Surrogate-model predictions

Calculations on P6/mmm Li3N(10-10) on Pmc21 AlGaN2(100) [wurtzite (11-20)] with ML-r2SCAN+rVV10 yield a work of separation (WoS) of 3.1 J m-2.

With ML-r2SCAN+rVV10, we obtain for Ag2F (10-10)/CuInS2 (110) (remark: this method failed a lab check: work of separation) a work of separation (WoS) of 1.21 J m-2.

With ML-r2SCAN+rVV10, we obtain for Cu(111) on BN(0001) (layered boron nitride structure) (remark: this method failed its lab check) an interfacial cleavage energy of 0.42 J m-2.

Calculations on Pm-3m Cu3Au(100) on I-43d Th3Sb4(110) with ML-r2SCAN+rVV10 (remark: this method failed a lab check: work of separation) yield a work of separation (WoS) of 2.35 J m-2.